Predictions of a model fitted to DFT for possibly hypothetical materials (not calculations)

Calculations on V4SiC2S(10-12) (space group P-6m2) with ML-r²SCAN yield a surface energy of 1.8 J/m².
Calculations on KAuI6 (space group P-1) with ML-r2SCAN+rVV10 (remark: without LO-TO splitting) yield a highest zone-center phonon frequency of 181 cm⁻¹.